Estimated by a model fitted to DFT

Calculations on a film of Zn(0001) on fluorite-structured PbF2(110) with ML-estimated r2SCAN+rVV10 (remark: this method failed a lab check: a work of adhesion's change between two substrates) yield a work of interfacial separation per unit area of 0.3 J/m^2. With ML-estimated r2SCAN+rVV10, we obtain for rhombohedral MgPdF6(0001) with an orthorhombic RuP2(010) overlayer an interface separation energy of 2.5 J/m^2. With ML-estimated r2SCAN+rVV10, we obtain for cubic Ag2MoO4(110) with an orthorhombic Nb3B4(001) overlayer (remark: this method failed a lab check: work of separation) an interface separation energy of 2.8 J/m^2. With ML-estimated r2SCAN+rVV10, we obtain for tetragonal InGaSb2(100) [zincblende (110)] with a cubic ZnAl2O4(110) overlayer an interface separation energy of 0.6 J/m^2. Calculations on Im-3m Li(100) on P-3m1 Ba5Nb4O15(0001) with ML-estimated r2SCAN+rVV10 (remark: this method failed a lab check: work of separation) yield an interface separation energy of 1.5 J/m^2. Calculations on tetragonal CuAlS2(110) with an orthorhombic ZrSi2(010) overlayer with ML-estimated r2SCAN+rVV10 (remark: this method failed a lab check: work of separation) yield an interface separation energy of 1.9 J/m^2. With ML-estimated r2SCAN+rVV10, we obtain for orthorhombic V2MoO8(010) with a cubic Rh(111) overlayer (remark: this method failed a lab check: work of separation) an interface separation energy of 1.8 J/m^2. Calculations on orthorhombic Bi2SiO5(100) with a trigonal CaI2(0001) overlayer with ML-estimated r2SCAN+rVV10 yield an interface separation energy of 0.2 J/m^2. With ML-estimated r2SCAN+rVV10, we obtain for trigonal Nd2O3(01-11) with a hexagonal Ru(10-10) overlayer (remark: this method failed a lab check: work of separation) an interface separation energy of 1.8 J/m^2. Calculations on rhombohedral PdCoO2(0001) with a hexagonal Zn(0001) overlayer with ML-estimated r2SCAN+rVV10 yield an interface separation energy of 4.1 J/m^2. With ML-estimated r2SCAN+rVV10, we obtain for Pnma HfSi(001) on I41/a CaWO4(112) (remark: this method failed a lab check: work of separation) an interface separation energy of 1.3 J/m^2. Calculations on monoclinic AlNbO4(001) with a cubic BaO(100) overlayer with ML-estimated r2SCAN+rVV10 yield an interface separation energy of 0.9 J/m^2.